compound  symmetry  case  functional  result
Co3Y2LaO9  Pnma  (001) facet  ML-RPBE  ΔE_S (RPBE) -0.22 eV
Ga4MgHf5  P4/mmm  -  ML-r²SCAN  predicted energy band gap 0.00 eV
NaCa3As2H  Immm  -  ML-r²SCAN+rVV10  ΔEf -1.11 eV atom⁻¹
K2NiPuO6  I4/mmm  (110) surface  ML-r²SCAN+U  ionization potential (IP) 5.63 eV